At the ML-r2SCAN+rVV10 level, Ti(0001) deposited on B-terminated VB2(0001) (remark: this method failed a lab check) shows an ideal work of separation (W_sep) of 6.41 J m⁻².